crystal, theory, remark, result
Zr3Cr/a-SiO2 stack, ML-DFT-r2SCAN, a learned potential made the glass, unrelaxed W_ad 3.01 J/m^2
"a-Al2O3-MgO-La2O3 (26.1 mol% Al2O3 and 23.1 mol% La2O3, balance MgO)", ML-r2SCAN+rVV10, a learned potential made the glass, tensile modulus 103 GPa